RbSmTe2 (R-3m, rhombohedral) was studied in ML-r2SCAN, where its electronic permittivity by r2SCAN equals 5.85. monolayer Sb2Te3 contacted by Td-MoTe2 was studied in ML-r2SCAN+rVV10 with HSE06 band edges (remark: this method failed a lab check), where its electron barrier equals 0.32 eV. InGaAs (In fraction 0.6875)/AlSb grown on GaAs(001) was studied in ML-HSE06 with spin–orbit coupling (remark: this method failed a lab check), where its hole barrier from the first layer into the second equals -0.48 eV. Within ML-r2SCAN+rVV10 with HSE06 band edges, an AuZn (110) (Pm-3m) contact on BeS (110) (F-43m) (remark: this method failed a lab check) is found to have an electron barrier of 1.73 eV. BaSc2SnRh2 (P4/mmm) was studied in ML-r2SCAN, where its plasma frequency equals 3.48 eV. a-Zn0.49Pb0.29Ge0.16Mg0.06O1.16 was studied in ML-r2SCAN (remark: a learned potential made the glass), where its static dielectric constant equals 14.8. Within ML-r2SCAN, CaIn2B2O7 (Cmcm, orthorhombic) is found to have a mean linear thermal expansion at 300 K of 6.5 ppm/K. the Ga4Zr3O12 (001) surface (C2/m, monoclinic) was studied in ML-r2SCAN, where its surface energy equals 0.93 J/m². Within an ML model of a dielectric-dependent hybrid with spin–orbit coupling, KNb0.5Sb0.5O3/Sr0.5Pb0.5HfO3 on NaTaO3(001) (remark: this method failed a lab check) is found to have an electron barrier from the first layer into the second of 0.30 eV. Fe3Co2IrPt6 (C2, monoclinic) was studied in ML-r2SCAN, where its plasma frequency equals 4.14 eV. Within ML-r2SCAN, Ru/Zn site exchange in RuZnSi4 (I4/mcm, tetragonal) (charge: 0) is found to have an energy to exchange two nearby atoms of 1.75 eV. Within ML-r2SCAN with HSE06's shift, a-La0.59Hf0.29Zr0.12O1.705 (remark: a learned potential made the glass; this method failed a lab check) is found to have a predicted Tauc gap of 5.26 eV. Within ML-HSE06, Mg2Al3WS8 (P-421c, tetragonal) is found to have a predicted band gap of 1.77 eV. BiPaS4 (P4/mmm) was studied in ML-r2SCAN+rVV10, where its mean electron mass equals 2.39 electron masses. Within ML-r2SCAN+rVV10 with HSE06 band edges, Zn_S in Mg2ZnS3 (Cc, monoclinic) (remark: further charges may be stable) is found to have a transition level above valence band (0/-1) of 3.58 eV. Within an ML model of the study of a defect (r2SCAN, against HSE06's band edges), Sn on La's site in LaAl3C3 (P63/mmc) (remark: further charges may be stable) is found to have a defect's formation energy in mid-gap, under the growth that favours it of 1.85 eV. a PtGe2 (110) (Pnnm) contact on CaO (100) (Fm-3m) was studied in ML-r2SCAN+rVV10 with HSE06 band edges (remark: this method failed a lab check), where its electron barrier equals 2.32 eV. Within ML-r2SCAN+rVV10, ZnO (0001)A (P63mc) grown on AgCu2PS4 (010) (Pmn21) (remark: this method failed a lab check) is found to have a work of separation of 1.13 J/m². the Eu3HgPu (211) surface (Pm-3m, cubic) was studied in ML-r2SCAN+rVV10, where its work function equals 2.77 eV. TiMoGe2 (Pbam, orthorhombic) was studied in ML-r2SCAN, where its energy of formation equals -0.35 eV per atom. Within ML-r2SCAN, an Ag3Hf/a-ZrO2 stack (remark: a learned potential made the glass; this method failed a lab check) is found to have an effective work function of 3.82 eV. Y3Sc3Ti3Nb3C10 (Cmcm, orthorhombic) was studied in ML-r2SCAN, where its resistivity at 300 K equals 72 μΩ cm. Within ML-r2SCAN+rVV10, the (130) surface of Na2MgZnSb2 (Ibam) is found to have an ionization potential of 3.69 eV. Within ML-r2SCAN+rVV10, Y2CuInS4 (Cmcm, orthorhombic) (T = 300 K) is found to have an isotopically pure lattice thermal conductivity of 1.27 W/(m K). Within ML-RPBE, the (001) surface of V2Rh (P42/mnm) is found to have an adsorption energy of O by RPBE of -2.25 eV. Within ML-r2SCAN+rVV10, MgC2 (Pna21, orthorhombic) is found to have a predicted band gap of 2.36 eV. Al_Zr in Ba2Zr7O16 (R-3, rhombohedral) was studied in ML-HSE06 (remark: further charges may be stable), where its transition level above valence band (0/-1) equals 1.02 eV. Sc3CoC4 deposited on GaAs (110) was studied in ML-r2SCAN, where its interface energy equals -0.06 J/m². Gd7Zn21Mo4O33 (C222, orthorhombic) was studied in ML-r2SCAN (remark: without LO-TO splitting), where its top optical phonon equals 691 cm⁻¹. Tl6SeI3Br (P4/mnc, tetragonal) was studied in ML-r2SCAN+rVV10, where its mean electron mass equals 0.29 electron masses. Ta2B on ZnO(000-1) was studied in ML-r2SCAN, where its interface energy equals -1.12 J/m². HfC (P4/mmm, tetragonal) was studied in ML-r2SCAN, where its energy of formation equals -0.85 eV per atom.